| formula | symmetry | method | m*_DOS,h [m₀] |
|---|---|---|---|
| CdNiV2O7 | C2 | ML-r2SCAN+U | 4.5 |
| BaZnOTe | P63mc | ML-r2SCAN+rVV10 | 1.58 |
| RbKAgAs | P21/m, No. 11 | ML-r2SCAN+rVV10 | 4.5 |
| Bi4MnTe7 | Cm, No. 8 | ML-r2SCAN+rVV10 | 0.87 |
| Rb2CeLi2Te4 | C2/m, No. 12 | ML-r2SCAN+rVV10 | 3.07 |
| Zn12HfGe5O24 | P1 | ML-r²SCAN | 6.1 |
| Ca2CdSnF8 | P2/m | ML-r²SCAN | 4.5 |
| Tb4MgTe4PbSe4 | P-31c, No. 163 | ML-r2SCAN+rVV10 | 0.55 |